Rough figures, taken from calculations and perturbed at random

[approximate HSE06 hybrid DFT] m-HfO2, Sn_{Hf}–V_{O}: binding energy (positive if they attract) (Fermi level at the conduction band's bottom) = 0.8 eV
[approximate HSE06 hybrid DFT] alpha-quartz SiO2 [P3221], P on Si's site next to interstitial H: binding energy (positive if they attract) (between neutral defects) = 3.86 eV
[approximate HSE06 hybrid DFT] BN [F-43m], Si on B's site next to Si on B's site: binding energy (positive if they attract) (Si_B(-1) + Si_B(+1) → Si_B–Si_B(0)) = 2.09 eV
[approximate HSE06 hybrid DFT] wurtzite ZnO [P63mc], Li on Zn's site next to Mg on Zn's site (remark: a level of Li_Zn(0) may be missing; Li_Zn probably holds its hole too weakly here): binding energy (positive if they attract) (between neutral defects) = 0.04 eV
[approximate HSE06 hybrid DFT] 4H-SiC, Ge_{Si}–Mg_{Si}: binding energy (positive if they attract) (Ge_Si(0) + Mg_Si(0) → Ge_Si–Mg_Si(0)) = 0.04 eV
[approximate HSE06 hybrid DFT] alpha-Al2O3 [R-3c], Zn on Al's site next to a vacancy of Al (remark: Zn_Al–v_Al(+2) can rearrange into a lower defect; Zn_Al–v_Al can rearrange into a lower defect; v_Al(+2) can rearrange into a lower defect; the host may rearrange around v_Al(+2); v_Al can rearrange into a lower defect): binding energy (positive if they attract) (Zn_Al(0) + v_Al(+2) → Zn_Al–v_Al(+2)) = -0.02 eV
[approximate HSE06 hybrid DFT] monoclinic ZrO2 [P21/c], Hf_{Zr}–N_{O} (remark: Hf_Zr–N_O(+5) may not be converged): binding energy (positive if they attract) (Fermi level at the host's own trapped hole's level) = -0.05 eV
[approximate HSE06 hybrid DFT] w-AlN, Li_{Al}–Ti_{Al}: binding energy (positive if they attract) (between neutral defects) = 3.4 eV
[approximate HSE06 hybrid DFT] alpha-SnO [P4/nmm], Ga on Sn's site next to Na on Sn's site: binding energy (positive if they attract) (between neutral defects) = 0.47 eV
[approximate HSE06 hybrid DFT] 2H-WSe2, O_{Se}–V_{W}: binding energy (positive if they attract) (Fermi level at the valence band's top) = 0.56 eV
[approximate HSE06 hybrid DFT] C [Fd-3m], B on C's site next to Mg on C's site: binding energy (positive if they attract) (B_C(-1) + Mg_C(0) → B_C–Mg_C(-1)) = 0.85 eV
[approximate HSE06 hybrid DFT] HfSiO4 [I41/amd], P on Si's site next to Y on Hf's site: binding energy (positive if they attract) (P_Si(+1) + Y_Hf(-1) → P_Si–Y_Hf(0)) = 0.47 eV
[approximate HSE06 hybrid DFT] ordered Hf0.5Zr0.5O2 [Pc], La_{Hf}–Mg_{Hf}, atomically ordered alloy (remark: the host may rearrange around Mg_Hf(0)): binding energy (positive if they attract) (between neutral defects) = 1.18 eV
[approximate HSE06 hybrid DFT] beta-Ga2O3, Al_{Ga}–Ga_{i}: binding energy (positive if they attract) (Al_Ga(0) + Ga_i(+1) → Al_Ga–Ga_i(+1)) = -0.43 eV
[approximate HSE06 hybrid DFT] bixbyite Sc2O3, Al_{Sc}–N_{O}: binding energy (positive if they attract) (Al_Sc(0) + N_O(-1) → Al_Sc–N_O(-1)) = 0.52 eV
[approximate HSE06 hybrid DFT] hexagonal GaN, Fe_{Ga}–Si_{Ga}: binding energy (positive if they attract) (between neutral defects) = 1 eV